Machine-learning estimates, not calculations

{"formula": "4H-SiC", "case": "Ti at a site normally held by Si and a single Cl atom replacing C on neighbouring sites", "xc": "ML-estimated HSE06", "binding energy of the neutral pair [eV]": 1.44}
{"formula": "hafnon, HfSiO4", "case": "nearest-neighbour configuration of substitutional Mg on the Si site and substitutional Be on the Si site", "xc": "ML-estimated HSE06", "binding energy (positive if they attract) (Be_Si(-1) + Mg_Si(-2) → Be_Si–Mg_Si(-3)) [eV]": -0.08}
{"formula": "cubic GaAs", "case": "nearest-neighbour pair of the Ni interstitial and a single Zn atom replacing Ga", "xc": "estimated HSE06", "binding energy (positive if they attract) (Zn_Ga(-1) + Ni_i(0) → Zn_Ga–Ni_i(-1)) [eV]": 0.17}
{"formula": "GaSb-I", "case": "single Y atom replacing Ga as a nearest neighbour of Y at a site normally held by Ga", "xc": "ML-predicted HSE06", "pair binding energy (Y_Ga(0) + Y_Ga(0) → Y_Ga–Y_Ga(0)) [eV]": -0.09}
{"formula": "wurtzite GaN", "case": "Hf_Ga-Be_i pair", "xc": "estimated HSE06", "equilibrium binding energy at the valence band's top [eV]": -0.89}
{"formula": "Hf0.5Zr0.5O2 in hafnia's polar orthorhombic form, with Hf and Zr in alternate (001) planes", "case": "Ta atom occupying a Hf site paired with a Zr atom at an interstitial site", "xc": "estimated HSE06", "association energy for Ta_Hf(+1) + Zr_i(+1) → Ta_Hf–Zr_i(+2) [eV]": 0.5}
{"formula": "molybdenite (MoS2)", "sg": "P63/mmc", "case": "In in place of one Mo atom beside C replacing a S atom", "xc": "ML-predicted HSE06", "E_B (neutral) [eV]": 0.46}
{"formula": "diamond", "case": "B on C's site next to Si on C's site", "xc": "ML-HSE06", "stabilization energy of the pair in B_C(-1) + Si_C(0) + h⁺ → B_C–Si_C(0) [eV]": 0.29}
{"formula": "monoclinic HfO2", "sg": "P21/c", "case": "S-on-O substitution as a nearest neighbour of one Co atom in an interstitial position", "xc": "ML-predicted HSE06", "remark": "shallow levels aren't counted", "depth of the +7/+6 level below the CBM [eV]": 4.96}
{"formula": "zinc-blende InP", "sg": "F-43m", "case": "interstitial Na immediately neighbouring one Li atom in place of a host In atom", "xc": "ML-predicted HSE06", "binding energy when E_F lies at the valence band's top [eV]": 0.47}
{"formula": "tetragonal SrTiO3", "sg": "I4/mcm", "case": "La on Sr's site next to N on O's site", "xc": "ML-predicted HSE06", "binding energy (positive if they attract) (La_Sr(+1) + N_O(+3) → La_Sr–N_O(+4)) [eV]": -0.13}
{"formula": "monoclinic ZrO2", "case": "Mg on Zr's site next to a vacancy of Zr", "xc": "estimated HSE06", "remark": "shallow levels aren't counted", "ε(0/-2) above the valence band maximum [eV]": 1.63}
{"formula": "cubic Sc2O3", "case": "nearest-neighbor pair of interstitial H and a Cl interstitial", "xc": "surrogate HSE06", "binding energy (positive if they attract) (Cl_i(0) + H_i(-1) → Cl_i–H_i(-1)) [eV]": 0.42}
{"formula": "wurtzite ZnO", "case": "cadmium at a zinc site paired with titanium in place of one zinc atom", "xc": "ML-HSE06", "binding energy of the +1 complex [eV]": 0.12}
{"formula": "sapphire (Al2O3)", "case": "As on O's site next to I on O's site", "xc": "ML-HSE06", "remark": "shallow levels aren't counted", "+3/+2 ionization level above the VBM [eV]": 1.42}
{"formula": "rutile SnO2", "sg": "P42/mnm", "case": "Zn on Sn's site next to interstitial C", "xc": "ML-estimated HSE06", "binding energy of the pair in charge state +3 [eV]": 3.67}
{"formula": "wurtzite AlN", "sg": "P63mc", "case": "first-neighbour pair formed by the Ta_Al substitutional defect and the N interstitial", "xc": "surrogate HSE06", "remark": "shallow levels aren't counted", "ε(-1/-2) above the valence band maximum [eV]": 5.21}
{"formula": "h-BN", "sg": "P63/mmc", "case": "iron at a boron site paired with silicon at a boron site", "xc": "surrogate HSE06", "remark": "shallow levels aren't counted", "energy of the 0/-1 transition above the valence band top [eV]": 4.21}
{"formula": "2H-WSe2", "case": "sulfur replacing selenium neighboring vanadium at an interstitial site", "xc": "ML-hybrid DFT (HSE06)", "binding energy of the complex for S(Se)× + vanadium(i)• -> (S(Se)-vanadium(i))• (isolated defects minus complex) [eV]": 0.08}
{"formula": "α-quartz SiO2", "sg": "P3221", "case": "Lu_Si-Na_i complex", "xc": "ML-predicted HSE06", "E_B (neutral) [eV]": 6.89}
{"formula": "anatase TiO2", "sg": "I41/amd", "case": "extra K atom between lattice sites and C substituting for O on neighbouring sites", "xc": "ML-predicted HSE06", "binding energy with pair and constituents neutral [eV]": 0.65}
{"formula": "zinc-blende ZnSe", "case": "Si occupying one Zn site and Mo occupying one Zn site side by side", "xc": "ML-HSE06", "pair binding energy (Mo_Zn(-1) + Si_Zn(+2) → Mo_Zn–Si_Zn(+1)) [eV]": 0.88}
{"formula": "zinc-blende Si0.5Ge0.5", "sg": "#216", "case": "vanadium substitutional on germanium adjacent to the hydrogen interstitial, an ordered alloy", "xc": "ML-estimated HSE", "binding energy (positive if they attract) (between neutral defects) [eV]": 1.9}
{"formula": "hexagonal La2O3", "case": "As_La-Be_La pair", "xc": "surrogate HSE06", "remark": "shallow levels aren't counted", "transition level above valence band (+1/-1) [eV]": 2.7}